# Learned estimates of DFT results for known or invented materials (not calculations)

ML-r²SCAN predicts that rhombohedral O1 P3 Se4 Y8 (R-3m) has an unscreened Drude plasma energy of 3.3 eV.
ML-r²SCAN gives hexagonal P1 Ti1 V1 (P-62m) an unscreened Drude plasma energy of 1.9 eV.
ML-r²SCAN gives SrCoNi (Imma) an unscreened Drude plasma energy of 3.2 eV.
ML-r²SCAN gives tetragonal In4 Zn5 Zr1 (P4/mmm) an unscreened Drude plasma energy of 5.3 eV.